Learned estimates of DFT results for possibly hypothetical materials (not first-principles results):

When the (102) surface of PrNiCoV2 (P4/nmm) is calculated with ML-r2SCAN, the WF is 3.50 eV. When Cs24Pr7YSb16O48 (P-3m1) is calculated with ML-r2SCAN, the hole effective mass mp* is 3.9 m0. When 83.4HfO2-7Ga2O3-9.6ZnO glass (mol%) is calculated with ML-r2SCAN (remark: a learned potential made the glass), the static relative permittivity is 18.0. We ran ML-r2SCAN+D3 on Si30S70 glass (remark: a learned potential made the glass) and found that its energy of formation (E_form) is -0.59 eV/atom. When amorphous Ge34Ga57Te9 is calculated with ML-r2SCAN with HSE06's shift (remark: a learned potential made the glass; this method failed a lab check), the estimated optical band gap (Tauc) is 0.59 eV. We ran ML-r2SCAN on TiHf31N16 (Pm) and found that its formation energy per atom is -1.32 eV/atom. When amorphous Si61Pt21Hf18 is calculated with ML-r2SCAN (remark: a learned potential made the glass; the modulus is about 15% above a fully relaxed glass's), the Young's modulus E is 121 GPa. We ran ML-r2SCAN+rVV10 on GdCuMgTe3 (P21/m) and found that its estimated energy band gap is 0.56 eV.